Machine-learning estimates, not calculations

## monoclinic HfO2, Nb on Hf's site next to interstitial F
ML-HSE06 results
binding energy with pair and constituents neutral: 2.83 eV